Machine-learning estimates (not calculations):

We ran ML-r²SCAN with HSE06 band edges on FePt on InP(001) (remark: this method failed a lab check) and found that its n-SBH is 0.40 eV.

We ran ML-r²SCAN on Bi2NSn3 (I4/mmm) and found that its modulus of rigidity is 21.6 GPa.

We ran ML-r²SCAN on amorphous Ta52Ga29Hf19 oxide (remark: a learned potential made the glass) and found that its static dielectric constant is 15.5.

We ran ML-r²SCAN on B5C36N5 (Cm) (remark: without LO-TO splitting) and found that its ω_max(Γ) is 1612 cm^-1.

We ran ML-r²SCAN+rVV10 on Si5H18C15N6 (C2/m) and found that its electron band mass is 4.1 m_0.

When Mg8Zr13V6As27 (Fm-3m) is calculated with ML-r²SCAN, the ΔHf is -0.95 eV per atom.

We ran ML-r²SCAN on amorphous Sb78Mg22 oxynitride with 17% N (remark: a learned potential made the glass) and found that its predicted electronic gap counting tail states is 2.24 eV.

When Ca4Pb3Pd (P4/mmm) is calculated with ML-r²SCAN, the ΔHf is -0.65 eV per atom.

We ran ML-r²SCAN on the Li7O6V (100) surface (Pna21) and found that its ionization potential is 4.83 eV.

We ran ML-r²SCAN+U on MnNiO6Te (P42nm) (at 300 K) and found that its κL (isotopically pure) is 28.1 W/(m K).

We ran ML-r²SCAN on OOsSiTh (P4/nmm) and found that its modulus of rigidity is 72 GPa.

We ran ML-r²SCAN on radium fluoride (P63/mmc) and found that its predicted E_gap is 6.23 eV.

We ran ML-r²SCAN+rVV10 on a learned potential's paths on migration of the silicon interstitial in Na2S7Si3Sr6 (I-43m) (ion charge: 2, path: the easiest) and found that its migration energy ΔEm is 0.90 eV.

We ran ML-r²SCAN on In3V (P4/mmm) and found that its plasma frequency is 3.32 eV.

We ran ML-r²SCAN+rVV10 on zinc(0001) on a N-ended Ti3AlN(001) substrate (remark: this method failed a lab check) and found that its work of separation (WoS) is 1.71 J/m2.

When the LiO4SeTl (20-1) surface (Cm) is calculated with ML-r²SCAN, the ionization potential is 6.53 eV.